Si-Al-O-N glass (cation ratio Si:Al = 89:11, N/(N+O) = 0.31); ML-r2SCAN+rVV10 (remark: a learned potential made the glass); density: 2.60 g/cm³
CaMgBi2F12 (space group R-3, #148); ML-r2SCAN meta-GGA; electronic permittivity: 2.37
SnO2(100) [P42/mnm] with a Ti3Al(0001) [P63/mmc] overlayer; ML-r2SCAN+rVV10 (remark: this method failed a lab check); work of separation: 5.27 J/m²
Al0.5625Ga0.4375As0.8125P0.1875/Al0.1875Ga0.8125As0.75P0.25 on GaAs(001); ML-HSE06 + spin-orbit coupling (remark: this method failed a lab check); electron barrier from the first layer into the second: 0.02 eV
Fe10Pt2Au18Be10Al5 (space group I4/m, #87); ML-r2SCAN meta-GGA; formation energy: -0.22 eV/atom
Ba3Bi4Sb2Te7S5 (space group Fmm2, #42); ML-r2SCAN and r2SCAN+rVV10; electronic permittivity: 14.8
Ti12ZnSn2Ir (space group C2/m, #12); ML-r2SCAN meta-GGA; plasma frequency: 1.70 eV
Zn0.5625Mg0.4375S0.375Te0.625/In0.4375Al0.5625As0.375Sb0.625 on GaSb(001); ML-HSE06 + spin-orbit coupling (remark: this method failed a lab check); electron barrier from the first layer into the second: -0.17 eV
amorphous Nb0.8Si0.2O1.6 on Si; ML-r2SCAN with hybrid band edges (remark: a learned potential made the glass; this method failed a lab check); electron barrier: 0.34 eV
Rh2V2O7 (space group C2/c, #15); ML-r2SCAN+U; electron effective mass: 2.31 m_e
Th7Ru2Ga2 (space group Imm2, #44); ML-r2SCAN meta-GGA; shear modulus: 28.4 GPa
Pb3MgS4 (space group Cm, #8); ML-r2SCAN+rVV10; bulk modulus: 38.8 GPa
LaScMgGa (space group Ama2); ML-r2SCAN meta-GGA; predicted band gap: 0.00 eV
Cr2NbSe6 (space group C2/m, #12), neutral niobium vacancy defect, Nb-rich; ML-r2SCAN+rVV10; formation energy: 5.08 eV
Cu2MnFe (space group Fm-3m); ML-r2SCAN, quasi-harmonic to first order; mean linear thermal expansion at 300 K by r2SCAN: 14.4 10⁻⁶/K
1L ZrSe2 supported on Mg(10-10); ML-r2SCAN+rVV10; unrelaxed work of separation: 0.80 J/m²
In5P3Te3 (space group Pc, #7), at T = 300 K; ML-r2SCAN+rVV10; isotopically pure lattice thermal conductivity: 3.5 W/(m K)
Y2MgHfO6 (space group P21/c); ML-r2SCAN meta-GGA; electron effective mass: 1.99 m_e
Bi2GeTe4(0001) [R-3m] with an InP(110) [F-43m] overlayer; ML-r2SCAN+rVV10 (remark: this method failed a lab check); work of separation: 0.30 J/m²
Fe3Al2Si3 (space group P-1, #2), silicon-site antimony, under the most favorable growth conditions for the defect; ML-r2SCAN with HSE06 band edges (remark: further charges may be stable); formation energy with Fermi level in mid gap: 2.04 eV
Dy12Ge5S28 (space group P1, #1); ML-HSE06 hybrid DFT; electronic permittivity: 6.68
Al0.4Si0.34Ti0.26Ox glass; ML-r2SCAN meta-GGA (remark: a learned potential made the glass); formation energy: -3.03 eV/atom
Ba3Al2Ge3 (space group Pnma, #62); ML-r2SCAN meta-GGA; predicted band gap: 0.04 eV
PdPt3Pb4 (space group P21/m, #11); ML-r2SCAN, quasi-harmonic to first order; mean linear thermal expansion at 300 K by r2SCAN: 13.9 10⁻⁶/K
SrGeO3/PbSnO3 heterojunction on a (001) SrTiO3 substrate; an ML model of a dielectric-dependent hybrid + spin-orbit coupling (remark: this method failed a lab check); electron barrier from the first layer into the second: 1.51 eV
ScCrIr4Ga2(111) surface (space group P4/mmm, #123); ML-r2SCAN meta-GGA; surface energy: 2.19 J/m2
NaMg2Ni3H9 (space group Pmmm, #47); ML-DFT (PBEsol); resistivity at 300 K: 4.9 μΩ cm
amorphous Te27As14Si59; ML-r2SCAN+D3 (remark: a learned potential made the glass); predicted gap without tail states: 1.41 eV
MnRh3Ge2 (space group P63/mmc, #194); ML-r2SCAN meta-GGA; plasma frequency: 4.34 eV
WNi3C (space group Cm); ML-r2SCAN meta-GGA; bulk modulus: 257 GPa
RhCuZnGa (space group F-43m, #216); ML-r2SCAN meta-GGA; predicted band gap: 0.00 eV
Hf0.61Mg0.32La0.07Ox glass; ML-r2SCAN+rVV10 (remark: a learned potential made the glass); formation energy: -3.54 eV/atom